Estimates, from a fitted model

# ML-estimated fundamental gap [electron-volts]; ML-estimated Young's modulus [GPa]; ML-estimated formation enthalpy [eV atom⁻¹]
Li2Al2SiSe6: 3.62 45.0 -1.1
Bi2Zn0.9Cd0.1Se4: 0.82 44.9 -0.45
Rb2IrBr6: 1.49 15.7 -1.2
Sr3Zn6WSe3O9: 2.81 86 -2.0
CuAlSi0.85Sn0.15Se4: 2.30 64 -0.68
Cr0.74W0.26O2: 2.08 285 -2.3
Cs2Sn(PS3)2 (#147): 2.72 20.6 -0.8
GdYO3: 5.80 185 -3.9
Ba0.8SSi0.2: 3.09 58 -2.0
BaPr2CoO5: 2.04 142 -3.0
SrTi3Bi2O10 (#21): 3.33 160 -2.7
RbDy2Br7: 4.84 19.1 -2.2
NaNb3(SeO6)2: 3.52 88 -2.1
W0.92S0.08O3: 2.84 163 -2.1
AgBS2: 3.36 62 -0.36
KSmSe2: 2.95 58 -2.0